Estimates, from a fitted model

# ML-estimated heat conductivity [W m⁻¹ K⁻¹]; ML-estimated formation enthalpy [eV/atom]; ML-estimated bulk modulus [GPa]; ML-estimated volume per atom [Å³]; ML-estimated characteristic Debye temperature [K]
AgSe3 is 0.488 -0.01 28 24.5 160
HgTe0.9S0.1 is 0.71 -0.16 47 32.5 140
Sr5Ga4Bi5 is 1.20 -0.68 38 31.5 170
K7Na2NbZn8Sb10 is 1.15 -0.42 27 29.5 180
Li3ErHf3Co3 is 15.7 -0.19 73 17.63 230
HgHIBr2 is 0.405 -0.38 12 29.7 100
Zn3Si2Pd6 (P-31c) is 27.3 -0.61 150 14.22 300
RhBr3 is 1.96 -0.59 24 25.5 160
Zr0.92Er0.08O1.926 is 3.47 -3.81 180 11.61 550
AlAg9Se6 is 0.256 -0.28 53 21.7 150
Er2Yb2Lu2Ge6O21 is 3.58 -2.91 150 13.03 420
Ca3In0.37Al0.63P3 is 2.06 -1.18 55 23.4 380
Hf0.26Zr0.74Se2 is 3.82 -1.49 36 25.0 210
Si2AsNi10 is 16.5 -0.36 200 11.17 410
Cs2HfMg3F12 is 1.75 -3.80 53 14.92 350
Be6Ga3Sb6As is 10.9 -0.10 66 20.7 340
Ba3Al6O11F2 is 2.80 -3.53 110 13.75 480
Mg4Al3Ag3Te9Se is 0.69 -0.72 43 30.0 190
V0.03Ta0.97S2 (No. 160) is 9.5 -1.18 57 19.49 250
Ge3Br0.742N2.968O0.22 is 5.3 -0.30 69 16.57 370
HgAlAsSe is 1.72 -0.48 63 24.8 220
SrSe3 is 1.16 -1.15 37 26.2 220
YNiN (No. 216) is 14.7 -1.15 150 14.02 420
La0.99Sc0.01VO4 is 4.59 -3.19 100 13.99 380
Ca2.77Sc0.23Al2Si3H0.28O12 is 5.6 -3.41 160 10.40 800
LaLiSeO is 3.43 -2.68 65 18.88 310
Ru(SiBi)3 is 2.34 -0.05 65 23.5 220
CsSn0.9Ge0.1Br3 is 0.472 -1.35 17 38.4 140
KAgTe is 1.03 -0.70 26 30.5 170
terbium diselenide (No. 58) is 7.4 -1.75 78 23.0 250
Tm3Al5O12 is 8.9 -3.68 190 10.60 640
Cr6As is 6.2 -0.12 140 12.34 470